crystal; method; interface energy [J/m²]
Rh2Si contact on c-BN(110); ML-r2SCAN meta-GGA; 3.85
Zr3Au on CdS(10-10); ML-r2SCAN meta-GGA; -1.01
TiN on 3C-SiC(110); ML-r2SCAN meta-GGA; 2.57
Hf2Au contact on Ge(100); ML-r2SCAN meta-GGA; 0.35
PdSb2 contact on AlAs(110); ML-r2SCAN meta-GGA; 0.97
CuTe contact on c-BN(001); ML-r2SCAN meta-GGA; 4.62
Ni3Si contact on InGaAs2(110); ML-r2SCAN meta-GGA; 1.21
Ca5Si3 on AlGaAs2(001); ML-r2SCAN meta-GGA; -0.80
TaAl3 on Cd2SeTe(001); ML-r2SCAN meta-GGA; 1.06
Zr contact on InP(110); ML-r2SCAN meta-GGA; -2.45
WIr3 contact on diamond(100); ML-r2SCAN meta-GGA; 4.55
ScCu contact on β-Ga2O3(010); ML-r2SCAN meta-GGA; -3.68
HfSi2 contact on Ga2AsP(110); ML-r2SCAN meta-GGA; 0.70
RhTe contact on Si(100); ML-r2SCAN meta-GGA; -0.28
Nb3Sn contact on ZnTe(001); ML-r2SCAN meta-GGA; 0.86
NbPtSi contact on AlGaSb2(110); ML-r2SCAN meta-GGA; 0.91